- orthorhombic H8N2Sr4 (#26): ML-DFT-r2SCAN predicted Eg 2.6 eV
- hexagonal TlInS2(0001) grown on trigonal HfS2(0001): ML-r2SCAN+rVV10 (remark: this method failed a lab check) interface separation energy 0.2 J/m²
- Mg4Au5Bi (P4/mmm): ML-DFT-r2SCAN bulk modulus K 84 GPa
- Cs8Cd3Zn12Ga8SnS32 (P1): ML-HSEsol predicted Eg 2.8 eV
- Ga(010) coating on Zr-ended orthorhombic perovskite-type SrZrO3(101): ML-r2SCAN+rVV10 with HSE06 band edges n-SBH 1.8 eV
- K2Sc3USe2O13 (P-1): ML-DFT-r2SCAN effective mass of a hole (m*h) 17 m₀
- AlAs/Si0.25Ge0.71875Sn0.03125 heterostructure grown on InP(001): ML-HSE06 + SOC (remark: this method failed a lab check) conduction band discontinuity ΔEc (positive if higher in Si0.25Ge0.71875Sn0.03125) -0.3 eV
- a-Al0.9Mg0.1O1.45 gate dielectric on InP: ML-r2SCAN with hybrid band edges (remark: a learned potential made the glass; this method failed a lab check) conduction band discontinuity ΔEc (positive if higher in Al0.9Mg0.1O1.45) 2.8 eV
- fcc Pd(100) grown on cubic CdSe(110): ML-r2SCAN+rVV10 (remark: this method failed a lab check) interface separation energy 1.9 J/m²
- R-3m RbLuO2(0001) on Fm-3m LiCl(100): ML-r2SCAN+rVV10 (remark: this method failed a lab check) interface separation energy 0.1 J/m²
- rhombohedral Mn3Pd8Y (#160): ML-DFT-r2SCAN E_form -0.5 eV atom⁻¹
- rhombohedral Hf12O32SbSr4Tl (#148): ML-DFT-HSE06 predicted Eg 4.4 eV
- C12H12Br2N4O3 (P21): ML-evGW0 predicted Eg 5.5 eV
- ScAl3N4 (Pmn21), Si on Al's site: ML-DFT-HSE06 (remark: further charges may be stable) E(+/0) - E_VBM 4.5 eV
- Rh(001) coating on delafossite-type CuAlO2(01−12): ML-r2SCAN+rVV10 (remark: this method failed a lab check) work of interfacial separation per unit area 1.7 J/m²
- amorphous GaGeTe (atomic ratio Ga:Ge:Te = 26:33:41): ML-r2SCAN+rVV10 (remark: a learned potential made the glass) mass density 5.4 g cm⁻³